Machine-learning estimates for real and hypothetical materials (not simulated directly).

Gd<sub>4</sub>Si<sub>7</sub>SO<sub>12</sub> (space group P2/m) was studied in ML-r2SCAN+rVV10, where its shear modulus equals 53 GPa.